These calculated values have been blurred a little, so none is exact

monoclinic ZrO2, complex of F substituting for O and a missing O atom | approximate HSE06 | binding energy (positive if they attract) (F_O(+1) + v_O(0) → F_O–v_O(+1)) 0.12 eV
silicon, Au on Si's site next to In on Si's site | approximate HSE06 | E_B (neutral) 1.03 eV
rutile SnO2 (space group P42/mnm), H_i defect immediately neighbouring substitutional In on the Sn site | approximate HSE06 | Fermi-level-dependent binding energy at mid-gap 0.59 eV
α-quartz SiO2, nearest-neighbour pair of the C_Si substitutional defect and one Al atom in place of a host Si atom | approximate HSE06 | charge-conserving binding energy for Al_Si(0) + C_Si(+1) → Al_Si–C_Si(+1) 0.76 eV
HfZrO4 (space group Pc), complex of substitutional Sc on the Hf sublattice and the O vacancy, an ordered alloy | approximate HSE06 (remark: the host may rearrange around Sc_Hf(+1)) | equilibrium binding energy at the host's own trapped hole's level 0.59 eV
ferroelectric orthorhombic HfO2, Mg in place of one Hf atom beside a F_O substitution | approximate HSE06 (remark: the host may rearrange around F_O–Mg_Hf(+1); the host may rearrange around Mg_Hf(0)) | binding energy for F_O(+1) + Mg_Hf(0) → F_O–Mg_Hf(+1) 0.83 eV
zinc-blende SiGe, interstitial F with the F interstitial as its nearest neighbour, an ordered alloy | approximate HSE06 (remark: F_i–F_i(0) can rearrange into a lower defect; F_i(+1) can rearrange into a lower defect; F_i can rearrange into a lower defect) | complex binding energy with E_F at the valence band's top 0.45 eV
rock-salt MgO, Li on Mg's site next to a vacancy of Mg | approximate HSE06 | binding energy (positive if they attract) (Li_Mg(0) + v_Mg(0) → Li_Mg–v_Mg(0)) 1.44 eV
bixbyite In2O3, aluminum on the indium site paired with a hydrogen interstitial | approximate HSE06 | fixed-charge binding energy for Al_In(0) + H_i(+1) → Al_In–H_i(+1) 0.21 eV
CuAu-type InGaAs2, single Si atom replacing In paired with an interstitial H atom at nearest-neighbour distance, an ordered alloy | approximate HSE06 | binding energy (attraction positive) for Si_In(+1) + H_i(+1) + 2 e⁻ → Si_In–H_i(0) 0.45 eV
rhombohedral LaAlO3, Ca_La-V_O complex | approximate HSE06 | reaction energy gain for Ca_La(0) + v_O(+2) → Ca_La–v_O(+2) 0.26 eV
Si2N2O (space group Cmc21), O atom occupying a N site next to O replacing a N atom | approximate HSE06 | binding energy (attraction positive) for O_N(+1) + O_N(+1) → O_N–O_N(+2) -0.73 eV